Machine-learning estimates, not calculations

## HfO2 (Pca21), 1NN complex of a single O interstitial with the Se_O substitutional defect
estimated HSE06 results
remark: shallow levels aren't counted
location of ε(0/-2) above the valence band edge: 2.73 eV

## rock-salt MgO, N_i^-3
ML-estimated r2SCAN results
migration barrier: 2.11 eV